Sn4AlFeSr2 (space group Amm2)
functional: ML-r2SCAN
average interband contribution to Im(ε) in the 800–2500 nm range: 25.7

AgPd2Y3Ge3 (space group P-62m)
functional: ML-r2SCAN
average interband contribution to Im(ε) in the 800–2500 nm range: 23.7

GaMoFe4 (space group F-43m)
functional: ML-r2SCAN
average interband contribution to Im(ε) in the 800–2500 nm range: 44.7

Ge2PdPt (space group P4/mmm)
functional: ML-r2SCAN
average interband contribution to Im(ε) in the 800–2500 nm range: 35.5

FePd4Sb2 (space group P4/mmm)
functional: ML-r2SCAN
average interband contribution to Im(ε) in the 800–2500 nm range: 40.3

CoHfZr2 (space group Pnnm)
functional: ML-r2SCAN
average interband contribution to Im(ε) in the 800–2500 nm range: 47.0

Sn4Ni5Ca2Ba2Ge5 (space group C2)
functional: ML-r2SCAN
average interband contribution to Im(ε) in the 800–2500 nm range: 28.2

BAgAu6 (space group P4/mmm)
functional: ML-r2SCAN
average interband contribution to Im(ε) in the 800–2500 nm range: 42.5

NiTi6Sb2 (space group P-62m)
functional: ML-r2SCAN
average interband contribution to Im(ε) in the 800–2500 nm range: 37.9

Au2Cr4Rh (space group Cmmm)
functional: ML-r2SCAN
average interband contribution to Im(ε) in the 800–2500 nm range: 38.0

MgPd2Al5 (space group Pbam)
functional: ML-r2SCAN
average interband contribution to Im(ε) in the 800–2500 nm range: 48.1

Al2ZnPdSc4 (space group R-3m)
functional: ML-r2SCAN
average interband contribution to Im(ε) in the 800–2500 nm range: 24.8

Rh4Sc3Y (space group R-3m)
functional: ML-r2SCAN
average interband contribution to Im(ε) in the 800–2500 nm range: 36.6

W2CrBe6 (space group P6/mmm)
functional: ML-r2SCAN
average interband contribution to Im(ε) in the 800–2500 nm range: 40.9

AlRuTa (space group I4mm)
functional: ML-r2SCAN
average interband contribution to Im(ε) in the 800–2500 nm range: 18.4

TaHf2Zr3N6 (space group P4/mmm)
functional: ML-r2SCAN
average interband contribution to Im(ε) in the 800–2500 nm range: 23.7

Ca2Sr (space group P4/nmm)
functional: ML-r2SCAN
average interband contribution to Im(ε) in the 800–2500 nm range: 19.7

Rh3NiB2 (space group P4/mmm)
functional: ML-r2SCAN
average interband contribution to Im(ε) in the 800–2500 nm range: 41.5

AgPdSrBa (space group Amm2)
functional: ML-r2SCAN
average interband contribution to Im(ε) in the 800–2500 nm range: 17.2

Hf2C (space group Fd-3m)
functional: ML-r2SCAN
average interband contribution to Im(ε) in the 800–2500 nm range: 30.3

Bi2SeCl (space group R-3m)
functional: ML-r2SCAN+rVV10
average interband contribution to Im(ε) in the 800–2500 nm range: 7.9

Rh2Ca3SrBa6 (space group Pmm2)
functional: ML-r2SCAN
average interband contribution to Im(ε) in the 800–2500 nm range: 28.2

Bi3InO (space group I4/mcm)
functional: ML-r2SCAN
average interband contribution to Im(ε) in the 800–2500 nm range: 38.1

In8Cu4La (space group I4/mmm)
functional: ML-r2SCAN
average interband contribution to Im(ε) in the 800–2500 nm range: 69.8